Estimates for ideal, clean interfaces

Within surrogate r²SCAN+rVV10, Fm-3m PaAs(100) on Pnma SrZrO3(010) (remark: this method failed a lab check: work of separation) is found to have a work of separation of 2.02 J/m².